Estimated by a model fitted to DFT

Q: What does estimated r²SCAN+rVV10 give for Immm K2PtS2(011) on Cmc21 BaZnF4(110)?
A: The ideal work of separation (W_sep) is 0.8 J/m².

Q: What does estimated r²SCAN+rVV10 give for tetragonal Ti₂N(111) with an orthorhombic HfSi(001) overlayer?
A: The ideal work of separation (W_sep) is 3.2 J/m².

Task: estimate the estimated r²SCAN+rVV10 result for Fm-3m Fe3Si(111) on P-6m2 WC(10-10).
Answer: ideal work of separation (W_sep) 4.8 J/m²

Task: estimate the estimated r²SCAN+rVV10 result for tetragonal CoPt(100) with a rhombohedral LaCuO₃(011̄2) overlayer.
Answer: ideal work of separation (W_sep) 3.9 J/m²